Estimates from a network trained on simulations for materials that may not exist

ML-r²SCAN with HSE06's shift gives amorphous germanium barium oxide (Ba/(Ge+Ba) = 0.16) (remark: a learned potential made the glass; this method failed a lab check) an estimated Tauc gap energy E<sub>T</sub> of 4.46 eV.

ML-r²SCAN with HSE06's shift predicts that amorphous Si94K6 oxide (remark: a learned potential made the glass; this method failed a lab check) has an estimated Tauc gap energy E<sub>T</sub> of 7.64 eV.

ML-r²SCAN with HSE06's shift gives Ge0.78Zr0.16Ti0.06O2 glass (remark: a learned potential made the glass; this method failed a lab check) an estimated Tauc gap energy E<sub>T</sub> of 4.98 eV.

ML-r²SCAN with HSE06's shift gives amorphous Al54Si46 oxynitride with 26% N (remark: a learned potential made the glass; this method failed a lab check) an estimated Tauc gap energy E<sub>T</sub> of 5.41 eV.

ML-r²SCAN with HSE06's shift predicts that amorphous Zn46W32Zr13La9 oxide (remark: a learned potential made the glass; this method failed a lab check) has an estimated Tauc gap energy E<sub>T</sub> of 4.18 eV.

ML-r²SCAN with HSE06's shift gives melt-quenched amorphous (Y<sub>2</sub>O<sub>3</sub>)<sub>0.402</sub>(ZrO<sub>2</sub>)<sub>0.425</sub>(Al<sub>2</sub>O<sub>3</sub>)<sub>0.173</sub> (remark: a learned potential made the glass; this method failed a lab check) an estimated Tauc gap energy E<sub>T</sub> of 5.41 eV.

ML-r²SCAN with HSE06's shift predicts that amorphous S5P53Te42 (remark: a learned potential made the glass; this method failed a lab check) has an estimated Tauc gap energy E<sub>T</sub> of 0.63 eV.

ML-r²SCAN with HSE06's shift gives melt-quenched amorphous Si<sub>0.73</sub>Y<sub>0.22</sub>Ca<sub>0.05</sub>O<sub>0.684</sub>N<sub>0.771</sub> (remark: a learned potential made the glass; this method failed a lab check) an estimated Tauc gap energy E<sub>T</sub> of 4.62 eV.

ML-r²SCAN with HSE06's shift gives amorphous Ge19As8Se54Te19 (remark: a learned potential made the glass; this method failed a lab check) an estimated Tauc gap energy E<sub>T</sub> of 1.31 eV.

ML-r²SCAN with HSE06's shift predicts that melt-quenched amorphous (Al<sub>2</sub>O<sub>3</sub>)<sub>0.596</sub>(P<sub>2</sub>O<sub>5</sub>)<sub>0.239</sub>(SnO<sub>2</sub>)<sub>0.165</sub> (remark: a learned potential made the glass; this method failed a lab check) has an estimated Tauc gap energy E<sub>T</sub> of 4.87 eV.

ML-r²SCAN with HSE06's shift predicts that melt-quenched amorphous (Al<sub>2</sub>O<sub>3</sub>)<sub>0.724</sub>(HfO<sub>2</sub>)<sub>0.138</sub>(TiO<sub>2</sub>)<sub>0.138</sub> (remark: a learned potential made the glass; this method failed a lab check) has an estimated Tauc gap energy E<sub>T</sub> of 4.39 eV.

ML-r²SCAN with HSE06's shift predicts that amorphous Zr49Si30Nb14Al7 oxide (remark: a learned potential made the glass; this method failed a lab check) has an estimated Tauc gap energy E<sub>T</sub> of 4.68 eV.

ML-r²SCAN with HSE06's shift gives melt-quenched amorphous Ge<sub>10</sub>Te<sub>20</sub>S<sub>70</sub> (at.%) (remark: a learned potential made the glass; this method failed a lab check) an estimated Tauc gap energy E<sub>T</sub> of 1.36 eV.

ML-r²SCAN with HSE06's shift predicts that amorphous Ni42Ta36Al22 oxide (remark: a learned potential made the glass; this method failed a lab check) has an estimated Tauc gap energy E<sub>T</sub> of 4.65 eV.

ML-r²SCAN with HSE06's shift predicts that melt-quenched amorphous (HfO<sub>2</sub>)<sub>0.857</sub>(Li<sub>2</sub>O)<sub>0.143</sub> (remark: a learned potential made the glass; this method failed a lab check) has an estimated Tauc gap energy E<sub>T</sub> of 5.56 eV.

ML-r²SCAN with HSE06's shift predicts that melt-quenched amorphous (Nb<sub>2</sub>O<sub>5</sub>)<sub>0.438</sub>(TeO<sub>2</sub>)<sub>0.321</sub>(ZrO<sub>2</sub>)<sub>0.219</sub>(La<sub>2</sub>O<sub>3</sub>)<sub>0.022</sub> (remark: a learned potential made the glass; this method failed a lab check) has an estimated Tauc gap energy E<sub>T</sub> of 3.95 eV.